Calculated results with some random noise added

crystal; system; method; remark; kinetic barrier to long-range diffusion (in all three dimensions) [eV]
fluorite CaF2; interstitially diffusing Cr carrying total charge +1, unpaired electrons: 5; approximate r2SCAN; r2SCAN's barrier changed by -0.31 eV from the smaller supercell to the larger, so it may not be converged in the cell's size; 1.76